Predictions of a model fitted to DFT for real and hypothetical materials (not simulated directly):

formula	symmetry	case	method	remark	result
HgCdTe (50% Hg)/CdSeTe (81.25% Te) heterojunction, coherently strained to (001)-oriented Zn0.25Mg0.75Te	-	-	ML-HSE06+SOC	this method failed a lab check	ΔE_c (second layer relative to the first layer) 0.4 eV
Mn2TeAuSe5	P21/m	-	ML-DFT (r2SCAN)	-	plasma energy 1.8 eV
Tm2Ni2Ga	Pm	-	ML-r²SCAN, from the Fermi surface	-	mean intraband plasma frequency 3.6 eV
cubic LiCl(100)/trigonal Sm2O2Se(01-11)	-	-	ML-r²SCAN+rVV10	this method failed a lab check	ideal work of separation 0.6 J/m²
orthorhombic Al5Cd3Ga2PRu6	Cmmm	-	ML-DFT (r2SCAN)	-	B_0 138 GPa
monoclinic Sn4H9B5La2O15	Cc	-	ML-r²SCAN+rVV10	-	B_0 39 GPa
cubic PdMgSe	F-43m	(331) slab	ML-RPBE	-	RPBE adsorption energy of H 0.0 eV
IrZn	Pm-3m	-	ML-r²SCAN, quasi-harmonic to first order	-	mean linear thermal expansion coefficient at 300 K from r2SCAN 10 10⁻⁶/K
GaAs0.6875Sb0.3125/AlAs0.8125Sb0.1875 on Hg0.375Mg0.625S(001)	-	-	ML-HSE06+SOC	this method failed a lab check	ΔE_c (second layer relative to the first layer) 0.1 eV
TiPt6In	P4/mmm	(101) surface	ML-DFT (r2SCAN)	-	work function Φ 4.7 eV
tetragonal InY2Ge2	P4/mbm	(111) slab	ML-DFT (r2SCAN)	-	surface energy per unit area 0.9 J/m²
a-TiSrON (26.6 at.% Ti, 13.1 at.% Sr, 48.2 at.% O and 12.1 at.% N)	-	-	an ML model of a learned potential	-	mass density (ρ) 4.4 g cm⁻³
rhombohedral Fe3Mg3Yb3GeO14	R3c	-	ML-r²SCAN+U	-	B_0 168 GPa
Mo3Ir gate on amorphous Al2O3, interfacial oxygen 2 nm⁻²	-	-	ML-DFT (r2SCAN)	a learned potential made the glass; this method failed a lab check	effective work function of the metal on the dielectric 4.4 eV
orthorhombic RhCr5Ta6	Immm	-	ML-DFT (r2SCAN)	-	formation energy per atom 0.0 eV atom⁻¹
amorphous La63Hf31Fe6 oxide	-	-	ML-r²SCAN+rVV10	a learned potential made the glass	formation energy per atom (E_form) -3.7 eV atom⁻¹
trigonal TiO2	P3121	neutral O monovacancy, under oxygen-rich conditions	ML-DFT (r2SCAN)	-	defect formation enthalpy ΔH_f 5.8 eV
amorphous Al0.5Ti0.5O1.5N0.17 in contact with 4H-SiC	-	-	ML-r²SCAN with hybrid band edges	a learned potential made the glass; this method failed a lab check	ΔE_c (insulator relative to the semiconductor) -0.2 eV
Tl(0001)/TiO2-ended BaTiO3(001) (cubic perovskite structure)	-	-	ML-r²SCAN+rVV10 with HSE06 band edges	-	Schottky barrier Φ_n 0.0 eV
Ag(111)/SiO2(101) (α-cristobalite structure)	-	-	ML-r²SCAN+rVV10	this method failed a lab check	ideal work of separation 0.3 J/m²
orthorhombic Ir3YB	Pmm2	(001) slab	ML-r²SCAN+rVV10	-	surface energy per unit area 2.6 J/m²
Pd3P2S8	P-3m1	Cl on S's site	ML-hybrid DFT (HSE06)	further charges may be stable	acceptor level (-/0) above E_v 2.1 eV
Ge/InGaAs (18.75% In) heterojunction, coherently strained to (001)-oriented GaP	-	-	ML-HSE06+SOC	this method failed a lab check	ΔE_c (second layer relative to the first layer) 0.0 eV
cubic MgS	Fm-3m	S-site Cl	an ML model of the study of a defect (r²SCAN, against HSE06's band edges)	further charges may be stable	E_form (mid-gap Fermi level, growth conditions favoring the defect) -0.6 eV